Surrogate-model predictions

Task: estimate the ML-predicted r2SCAN+rVV10 result for Sb(0001) on PdSi(011) (MnP structure) (remark: this method has passed no lab check, and failed one on pairs that react).
Answer: ideal work of separation (W_sep) 0.92 J m-2

Q: What does ML-predicted r2SCAN+rVV10 give for R-3m Ge4As2Te7(0001) on P2/c InTaO4(010)?
A: The separation work is 0.47 J m-2.

Q: What does ML-predicted r2SCAN+rVV10 give for the bcc Mo (110)/rhombohedral KYS2 (0001) interface (remark: this method failed a lab check: work of separation)?
A: The separation work is 0.3 J m-2.

Task: estimate the ML-predicted r2SCAN+rVV10 result for the cubic K2SnCl6 (100)/cubic Y2Ti2O7 (100) interface.
Answer: separation work 0.88 J m-2

Q: What does ML-predicted r2SCAN+rVV10 give for the hexagonal WN (10-12)/trigonal Sc2C (10-10) interface?
A: The separation work is 4.8 J m-2.

Q: What does ML-predicted r2SCAN+rVV10 give for the orthorhombic ZrGe2 (001)/hexagonal AlN (11-20) interface (remark: this method failed a lab check: work of separation)?
A: The separation work is 1.68 J m-2.

Task: estimate the ML-predicted r2SCAN+rVV10 result for the hcp Os (0001)/hexagonal Ta4AlC3 (0001) interface.
Answer: separation work 5.9 J m-2

Task: estimate the ML-predicted r2SCAN+rVV10 result for the bcc Nb (110)/cubic FeCo (110) interface.
Answer: separation work 4.9 J m-2